These notes report only estimates from a machine-learned model of what the named methods would give, not calculations or measurements. Some random noise has been added.

As for the In(101)/LiF(001) (rock salt structure) junction incorporating Mg impurities at 7.2e14 cm⁻² (remark: this method failed a lab check: a work of adhesion's change between two substrates), the relaxed film-substrate work of separation with ML-r2SCAN+rVV10 comes out at 0.7 J/m2.
ML-r2SCAN | Be(0001) on rhombohedral MoB2-type MoB2(10-14) with O at 5.7 atoms per nm² where the two meet (remark: not checked against measurements) | film-substrate work of separation (including relaxation, with the impurity remaining on the surface where it is more stable) | about 1.20 J/m²
ML-r2SCAN+rVV10 predicts the work of separation for the Ag(001)/Mo2C(111) (ζ-Fe2N structure) interface with Cl at a dose of 5.1e14 cm^-2 (remark: this method has passed no lab check, and failed one on pairs that react) to be 0.8 J/m².
Entry for Cu(111) on CaO(001) (rock salt structure) with 11.3 atoms/nm² of H trapped beneath the film (remark: not checked against measurements): ML-r2SCAN relaxed separation work (lower of the values for leaving the impurity on the film or on the substrate) = 0.4 J/m2.
Here the work of adhesion (energy per area to part the interface into relaxed surfaces, leaving the impurity where the energy is lower) for In2O3(11-20) (corundum structure) coated with Pt(111), with 2/3 ML of Cl at the boundary (remark: not checked against measurements) is given by ML-r2SCAN as 0.1 J/m².
The ML-r2SCAN functional places the work of separation for Fe(110) in contact with rock salt-type TiN(001) across an interface containing S at a dose of 5.6e14 cm^-2 (remark: not checked against measurements) at 0.63 J/m2.
